Rough figures, taken from calculations and perturbed at random.

What does approximate r2SCAN+rVV10 with HSE06 band edges give for the conduction offset (film less substrate) of the AlInP2(100) [zincblende (110)]/orthorhombic CaSnO3(001) heterointerface? 0.7 eV.
Based on approximate r2SCAN+rVV10 with HSE06 band edges, the conduction offset (film less substrate) for the MgF2(110)/Li2Te(110) heterointerface is estimated at 0.6 eV.
The table lists the approximate r2SCAN+rVV10 with HSE06 band edges conduction offset (film less substrate) for the BaF2(110)/FeSi(110) heterointerface as 1.82 eV.
System: the SiO2(001) [I-42d]/KCl(100) heterointerface; functional: approximate r2SCAN+rVV10 with HSE06 band edges; conduction offset (film less substrate): about 0.14 eV.
In approximate r2SCAN+rVV10 with HSE06 band edges, the conduction offset (film less substrate) associated with the SiO2(001) [P4_12_12]/t-HfO2(001) heterointerface is 0.6 eV.
Note that the approximate r2SCAN+rVV10 with HSE06 band edges conduction offset (film less substrate) for Pnna GeAsSe(001) on P42/nmc HfO2(001) is about -2.00 eV.
Note that the approximate r2SCAN+rVV10 with HSE06 band edges conduction offset (film less substrate) for the GaSb(110)/Cu2O(110) heterointerface is about -0.2 eV.
Approximate r2SCAN+rVV10 with HSE06 band edges conduction offset (film less substrate) for Pm-3m SrTiO3(110) on Fm-3m SnTe(110): -0.37 eV.
Method: approximate r2SCAN+rVV10 with HSE06 band edges; property: conduction offset (film less substrate); structure: the Na2Te(111)/CaSnF6(01-12) heterointerface; value: about 1.8 eV.
Approximate r2SCAN+rVV10 with HSE06 band edges predicts the conduction offset (film less substrate) for R-3m KDyS2(0001) on P21/c Ba3As14(010) (remark: 4f levels left out) to be 2.35 eV.
Approximate r2SCAN+rVV10 with HSE06 band edges | the CdCN2(01-12)/hexagonal CdS(10-10) heterointerface | conduction offset (film less substrate) | 1.79 eV
Here the conduction offset (film less substrate) for the PbSe(110)/Ga2AsP(112) [zincblende (110)] heterointerface is given by approximate r2SCAN+rVV10 with HSE06 band edges as about -1.56 eV.
The conduction offset (film less substrate) that approximate r2SCAN+rVV10 with HSE06 band edges assigns to the Cu2ZnSiS4(110)/NiF2(100) heterointerface is about 0.48 eV.
Within approximate r2SCAN+rVV10 with HSE06 band edges, the conduction offset (film less substrate) for the InGaN2(100) [wurtzite (11-20)]/B6P(01-12) heterointerface comes to about -1.88 eV.
In the approximate r2SCAN+rVV10 with HSE06 band edges description of the RuSi(100)/Ga3PO7(11-20) heterointerface, the conduction offset (film less substrate) is about -1.74 eV.
